formula & method & remark & electron barrier from the first layer into the second [eV] \\
\hline
junction between SrxPb1−xTiO3 (x = 0.5) and YGaO3, strained to SrTiO3 (001) & an ML model of a dielectric-dependent hybrid with spin–orbit coupling & this method failed a lab check & 2.14 \\
junction between SrSnO3 and KTaO3, strained to KTa0.75Sb0.25O3 (001) & an ML model of a dielectric-dependent hybrid with spin–orbit coupling & this method failed a lab check & -0.28 \\
junction between AgTaO3 and CaxPb1−xTiO3 (x = 0.5), strained to SrTiO3 (001) & an ML model of a dielectric-dependent hybrid with spin–orbit coupling & this method failed a lab check & -0.20 \\
junction between β-Al1.5In0.25Ga0.25O3 and β-(AlxGa1−x)2O3 (x = 0.375), strained to β-Al0.5In0.5GaO3 (010) & an ML model of a dielectric-dependent hybrid with spin–orbit coupling & this method failed a lab check & -0.23 \\
KTa0.5Nb0.5O3/KNbO3 on PbSnO3(001) & an ML model of a dielectric-dependent hybrid with spin–orbit coupling & this method failed a lab check & -0.29 \\
junction between β-(InxGa1−x)2O3 (x = 0.125) and β-(AlxGa1−x)2O3 (x = 0.625), strained to β-AlGaO3 (010) & an ML model of a dielectric-dependent hybrid with spin–orbit coupling & this method failed a lab check & 1.68 \\
Ba0.5Ca0.5TiO3/Ba0.5Sr0.5HfO3 on K0.5Na0.5TaO3(001) & an ML model of a dielectric-dependent hybrid with spin–orbit coupling & this method failed a lab check & 1.98 \\
β-Al0.5Ga1.5O3/β-Al0.25In0.25Ga1.5O3 on β-Al0.25Ga1.75O3(010) & an ML model of a dielectric-dependent hybrid with spin–orbit coupling & this method failed a lab check & -0.51 \\
junction between CaHfO3 and KTaxSb1−xO3 (x = 0.5), strained to SmScO3 (001) & an ML model of a dielectric-dependent hybrid with spin–orbit coupling & this method failed a lab check & -1.88 \\
junction between Ba0.5Sr0.5Sn0.25Ge0.75O3 and KNbO3, strained to K0.5Ag0.5TaO3 (001) & an ML model of a dielectric-dependent hybrid with spin–orbit coupling & this method failed a lab check & 0.76 \\
junction between SrHfO3 and AgNbO3, strained to Sr0.5Pb0.5Zr0.25Ti0.75O3 (001) & an ML model of a dielectric-dependent hybrid with spin–orbit coupling & this method failed a lab check & -2.94 \\
junction between BaxPb1−xTiO3 (x = 0.5) and KTaO3, strained to KNbO3 (001) & an ML model of a dielectric-dependent hybrid with spin–orbit coupling & this method failed a lab check & 0.25 \\
junction between KTaxNb1−xO3 (x = 0.5) and SrxPb1−xTiO3 (x = 0.5), strained to Sr0.5Ca0.5TiO3 (001) & an ML model of a dielectric-dependent hybrid with spin–orbit coupling & this method failed a lab check & 0.41 \\
junction between PbTiO3 and NaNbO3, strained to SrTiO3 (001) & an ML model of a dielectric-dependent hybrid with spin–orbit coupling & this method failed a lab check & -0.19 \\
junction between KSbO3 and BaTiO3, strained to BaTi0.5Ge0.5O3 (001) & an ML model of a dielectric-dependent hybrid with spin–orbit coupling & this method failed a lab check & 2.30 \\
junction between β-(InxGa1−x)2O3 (x = 0.125) and β-(AlxIn1−x)2O3 (x = 0.75), strained to β-Al1.25In0.5Ga0.25O3 (010) & an ML model of a dielectric-dependent hybrid with spin–orbit coupling & this method failed a lab check & 1.05 \\